Surrogate-model predictions

We ran ML-estimated HSE06 on Ni on Ge's site next to Sb on Si's site in zinc-blende SiGe (space group F-43m) (an ordered alloy) and found that its energy gain upon Ni_Ge(-1) + Sb_Si(+1) → Ni_Ge–Sb_Si(0) is 0.7 eV.
When As in place of one Si atom next to a Sc atom occupying a Si site in alpha-quartz SiO2 (space group P3221) is calculated with estimated HSE06, the binding energy (positive if they attract) (Fermi level at mid-gap) is 1.41 eV.
When a single Cd atom replacing Hf paired with the O interstitial at nearest-neighbour distance in HfZrO4 (space group Pc) (an ordered alloy) is calculated with ML-predicted HSE06, the binding energy (positive if they attract) (Cd_Hf(-2) + O_i(-2) → Cd_Hf–O_i(-4)) is -0.1 eV.
When a nearest-neighbor pair of W replacing a Hf atom and a Nb_Hf substitution in monoclinic HfO2 is calculated with surrogate HSE06, the complex binding energy with E_F at the conduction band's bottom is -0.42 eV.